Approximate values from a learned model for possibly hypothetical materials

ML-r²SCAN predicts that the (110) surface of Li4La2Zr3BRh8 (space group P-1) has a work function of 2.95 eV.

ML-r2SCAN with HSE06 band edges gives ScIr2/CdS(0001) (remark: this method failed a lab check) an electron barrier of -0.37 eV.